Estimated by a model fitted to DFT

| formula | method | remark | result |
|---|---|---|---|
| I4/mcm Ta2Si(101) on I-42d SiO2(110) | surrogate r2SCAN+rVV10 | this method failed a lab check: work of separation | separation work 2.32 J/m^2 |
| SrGa4O7(100) (C2/c)/CaGa4O7(100) (C2/c) junction | surrogate r2SCAN+rVV10 | - | separation work 2.77 J/m^2 |
| Fm-3m TaN(100) on P4/mmm CuAu(001) | surrogate r2SCAN+rVV10 | - | separation work 2.28 J/m^2 |
| Sr3P2O8(01-15) (R-3m)/AlGaN2(010) (Pmc21) [wurtzite (10-10)] junction | surrogate r2SCAN+rVV10 | - | separation work 1.07 J/m^2 |
| PrScO3(100) (Pnma)/Si3N4(10-10) (P31c) junction | surrogate r2SCAN+rVV10 | - | separation work 3.13 J/m^2 |
| Al2O3(0001) (R-3c)/Na3P(0001) (P63/mmc) junction | surrogate r2SCAN+rVV10 | - | separation work 2.15 J/m^2 |
| FeSe2(101) (Pnnm)/RuP2(101) (Pnnm) junction | surrogate r2SCAN+rVV10 | - | separation work 1.93 J/m^2 |
| MoSi2(101) (I4/mmm)/Cr(100) (Im-3m) junction | surrogate r2SCAN+rVV10 | - | separation work 3.63 J/m^2 |
| RbYS2(11-20) (R-3m)/GaS(0001) (P63/mmc) junction | surrogate r2SCAN+rVV10 | - | separation work 0.27 J/m^2 |
| Sc2C(10-10) (P-3m1)/VTc(111) (Pm-3m) junction | surrogate r2SCAN+rVV10 | - | separation work 3.29 J/m^2 |
| ZrO2(11-1) (P21/c)/CaO(100) (Fm-3m) junction | surrogate r2SCAN+rVV10 | - | separation work 1.04 J/m^2 |
| TiN(100) (Fm-3m)/NbAs(101) (I41md) junction | surrogate r2SCAN+rVV10 | - | separation work 1.59 J/m^2 |
| Mg(0001) on top of Si-terminated Mo3Si(110) | surrogate r2SCAN+rVV10 | this method has passed no lab check, and failed one on pairs that react | ideal work of separation (W_sep) 2 J/m^2 |
| Ti2O(01-11) (P-3m1)/ScPt3(100) (Pm-3m) junction | surrogate r2SCAN+rVV10 | - | separation work 4.41 J/m^2 |
| Be(0001) (P63/mmc)/AgAlSe2(110) (I-42d) junction | surrogate r2SCAN+rVV10 | this method failed a lab check: work of separation | separation work 0.81 J/m^2 |
| Nb(110) (Im-3m)/ZrTe5(021) (Cmcm) junction | surrogate r2SCAN+rVV10 | - | separation work 2.35 J/m^2 |
| ScPt(111) (Pm-3m)/GaAs(111)A (F-43m) junction | surrogate r2SCAN+rVV10 | this method failed a lab check: work of separation | separation work 2.25 J/m^2 |
| LaCuO2(01-12) (R-3m)/K2MgH4(001) (I4/mmm) junction | surrogate r2SCAN+rVV10 | - | separation work 0.56 J/m^2 |
| Co2AlSi2(01-11) (P-3m1)/Sb2S3(100) (Pnma) junction | surrogate r2SCAN+rVV10 | this method failed a lab check: work of separation | separation work 1.2 J/m^2 |
| Pt2Si(101) (I4/mmm)/NiSb(10-10) (P63/mmc) junction | surrogate r2SCAN+rVV10 | - | separation work 1.67 J/m^2 |
| ThRh3(110) (Pm-3m)/Mo5Si3(110) (I4/mcm) junction | surrogate r2SCAN+rVV10 | - | separation work 4.86 J/m^2 |
| BaMg2P2(0001) (P-3m1)/GaSe(0001) (P63/mmc) junction | surrogate r2SCAN+rVV10 | - | separation work 0.35 J/m^2 |
| NdSe(100) (Fm-3m)/TaO2(100) (P42/mnm) junction | surrogate r2SCAN+rVV10 | - | separation work 1.33 J/m^2 |
| P-62m Pd2Ge(11-21) on Cmc21 Mg2PN3(100) | surrogate r2SCAN+rVV10 | this method failed a lab check: work of separation | separation work 1.45 J/m^2 |
| TaN(100) (Fm-3m)/Ca(110) (Fm-3m) junction | surrogate r2SCAN+rVV10 | - | separation work 1.47 J/m^2 |
| Zr(0001) on top of YVO4(100) | surrogate r2SCAN+rVV10 | this method failed a lab check: a work of adhesion's change between two substrates | ideal work of separation (W_sep) 2.32 J/m^2 |
| Ti3O(10-11) (P-31c)/YNi2(100) (Fd-3m) junction | surrogate r2SCAN+rVV10 | - | separation work 3.67 J/m^2 |
| Mg(0001) on NbC(110) (rock salt structure) | surrogate r2SCAN+rVV10 | this method has passed no lab check, and failed one on pairs that react | ideal work of separation (W_sep) 2.84 J/m^2 |
| Cs(110) (Im-3m)/KSmS2(10-14) (R-3m) junction | surrogate r2SCAN+rVV10 | this method failed a lab check: work of separation | separation work 0.43 J/m^2 |
| Pnma HfSi(210) on P-3m1 HfTe2(0001) | surrogate r2SCAN+rVV10 | - | separation work 0.61 J/m^2 |
| LaMg3(110) (Fm-3m)/NbAs(103) (I41md) junction | surrogate r2SCAN+rVV10 | - | separation work 2.26 J/m^2 |
| Pnma PtSi(011) on P42/mnm TaO2(110) | surrogate r2SCAN+rVV10 | - | separation work 1.62 J/m^2 |